At the ML-r2SCAN meta-GGA level, MnCo2Se4 (space group #227) shows a compressional wave velocity of 4.81 km s⁻¹.
According to ML-r2SCAN meta-GGA, HfIrAl (space group #69) has a compressional wave velocity of 4.52 km s⁻¹.
At the ML-r2SCAN meta-GGA level, CaHfZn2Si (space group #44) shows a compressional wave velocity of 4.80 km s⁻¹.
At the ML-r²SCAN+U level, FeCo2TcB2O9 (space group #46) shows a compressional wave velocity of 7.71 km s⁻¹.